Estimated by a model fitted to DFT

## film of P6/mmm LaCu2(10-10) on P4_2/mnm tantalum dioxide (101)
surrogate r2SCAN+rVV10 results
work of separation per unit area: 2.1 J m-2

## film of Fm-3m triiron silicide (111) on R-3m bismuth selenide (0001)
surrogate r2SCAN+rVV10 results
remark: this method failed a lab check: work of separation
work of separation per unit area: 2 J m-2

## Fd-3m MgSc2S4(110) on Pnma GdGaO3(001)
surrogate r2SCAN+rVV10 results
work of separation per unit area: 1.4 J m-2

## Fm-3m Li2S(111) on P63/mmc BN(0001)
surrogate r2SCAN+rVV10 results
work of separation per unit area: 0.3 J m-2